Properties predicted by machine learning for real and hypothetical materials.

- NaLaS2 (R-3m): ML-r2SCAN+rVV10 highest longitudinal phonon frequency at gamma 301 cm-1